Estimates, from a fitted model

# ML-estimated P-wave velocity [km s⁻¹]; ML-estimated characteristic Debye temperature [K]
YMg3Pd6 = 4.7 289
CdFeNi2Sb2 = 4.5 260
CaCrFeO4 = 7.6 573
Nd2Co(SO4)2(MoO3)2 = 4.5 327
R-3m Ta6.25Nb0.75Fe6 = 5.0 352
Ce2MgP2 = 4.8 297
YSiSe3 = 3.6 210
Mg6SiGe3P2O19 = 7.5 621
Hf2AlO = 4.9 328
Ti2AlC0.66N0.34 = 9 710
S0.08Ti0.92 = 6.3 383
Be3Bi2 = 3.7 233
ScEuSn (Pnma, no. 62) = 3.9 242
LiCo1.24Cu0.76Sb = 4.7 322
HfCoSi = 5.6 386
Cd2CrGaO5 = 5.9 406
K4TaInBi2O9 = 4.0 284
F-43m ScZnNi2Sb2 = 4.8 312
EuCo2Sb2 = 3.7 227
V17Si31 = 9 780
BeSnS2 = 4.4 286
V0.25Ta0.75B1.92 = 7.3 705
CaNaS4 (Cmcm, no. 63) = 4.9 300
BaGeSb = 3.5 205
Al2FeSe4 = 3.9 247
Tm3Fe5O12 = 6.4 504
SrMn1.72Fe0.28As2 = 4.3 267
LiGdBr4 = 2.8 165
molybdenum monocarbide (MoC) = 9 756
Al6Re4Ge3O29 = 5.2 410
CrNb4Se8 = 4.5 282
GeCuBiO = 3.2 180